Estimated by a model fitted to DFT

[ML-predicted r2SCAN] InGaZnO4 [P2/m], interstitial Co atoms carrying total charge +3, ordered crystalline: kinetic barrier to long-range diffusion = 1.22 eV
[ML-predicted HSE06] cubic BN, substitutional In on the B site paired with Mo on the B sublattice at nearest-neighbour distance (remark: shallow levels aren't counted): location of ε(+1/0) above the valence band edge = 3.75 eV